film of tetragonal TaAs (001) on cubic LaAlO3 (110), fit 2 by ML-r²SCAN+rVV10 with HSE06 band edges (remark: this method failed a lab check) => electron barrier 0.64 eV
(010) AsHf3Si4Te surface (Pmmn) by ML-r²SCAN+rVV10 => surface energy 0.27 J/m²
La2Rh3Si5 (Ibam), point defect Vac_{La}^0, La-rich regime by ML-r²SCAN+rVV10 => formation energy 4.87 eV
F5KS (Pnma) by ML-r²SCAN => hole mass 11.8 m_e
(111) MnMo2W surface (Fm-3m) by ML-r²SCAN => surface energy 2.97 J/m²
CsLi8O11TlZr2 (C222) by ML-r²SCAN+rVV10 (remark: without LO-TO splitting) => highest zone-center phonon frequency 728 cm⁻¹
Br4Na2Pb (Cmmm) by ML-r²SCAN+rVV10 => hole mass 1.74 m_e
Cd2Ga3P3Se2 (P21), single Ga ↔ P site swap, charge: 0 by ML-r²SCAN+rVV10 => energy to exchange two nearby atoms 2.22 eV